ML-r2SCAN meta-GGA predicts that amorphous Sr46Si36Al18 oxide (remark: a learned potential made the glass) has a formation energy of -3.19 eV/atom.

ML-r2SCAN meta-GGA gives a-Sr₀.₄₆Si₀.₂₉Y₀.₂₅Ox (remark: a learned potential made the glass) a formation energy of -3.32 eV/atom.